Machine-learning estimates (not simulated directly).

Compound	Symmetry	Case	Theory	Remark	Result
a-Y2O3-Al2O3 (molar ratio 53:47)	-	-	ML-r2SCAN+rVV10	a learned potential made the glass	Young modulus 120 GPa
Sb2P9	C2/c, #15	T = 300 K	ML-r2SCAN	-	κ_L (isotopically pure) 3.08 W m⁻¹ K⁻¹
a-Si0.47Ba0.27Al0.15Sr0.11O0.71N0.56	-	-	ML-r2SCAN+rVV10	a learned potential made the glass	Young modulus 82 GPa
amorphous Si74Sn26 oxynitride with 17% N	-	-	ML-r2SCAN	a learned potential made the glass	ε_s 7.12
a-Ge41Se38Te14Si7	-	-	ML-r2SCAN+D3	a learned potential made the glass	energy of formation per atom -0.10 eV per atom
a-Al2Hf2O7/WSe2 monolayer insulator-semiconductor interface	-	-	ML-r2SCAN with hybrid band edges	a learned potential made the glass; this method failed a lab check	conduction band offset (insulator relative to the semiconductor) 1.57 eV
amorphous Ag22In4Ge74	-	-	ML-r2SCAN+rVV10	a learned potential made the glass	Young modulus 65 GPa
Zn5Pd8Rh2Au12	P-1	-	ML-r2SCAN	-	predicted electronic band gap 0.00 eV
CsHg3	P6_3/mmc, #194	(11-20) facet	ML-r2SCAN+rVV10	-	surface energy γ 0.32 J/m^2
Pu4DyBr5	C2/m, #12	-	ML-r2SCAN+U	4f levels left out	predicted electronic band gap 0.00 eV
La4PdY2	Cmmm, #65	-	ML-r2SCAN	-	formation enthalpy -0.23 eV per atom
V5O6(BO3)	Cmc2_1, #36	T = 300 K	ML-r2SCAN+U	-	κ_L (isotopically pure) 9.8 W m⁻¹ K⁻¹
Sr2Rh2GaAl3	Cm	-	ML-r2SCAN	-	Drude plasma energy ħΩ_p 4.22 eV
magnesium sesquicarbide	C2/m, #12	P_C, in the growth limit that most favours this defect	ML-r2SCAN with HSE06 band edges	further charges may be stable	formation energy (E_F = E_g/2) 2.66 eV
In0.6875Ga0.3125As0.75P0.25–InxGa1−xP (x = 0.6875) heterointerface, (001) orientation, at the in-plane lattice constant of InP	-	-	ML-HSE06 with spin–orbit coupling	this method failed a lab check	ΔE_v (first layer relative to the second layer) 0.24 eV
LaPdPb	P-62m, #189	-	ML-r2SCAN	-	bulk modulus B_0 80 GPa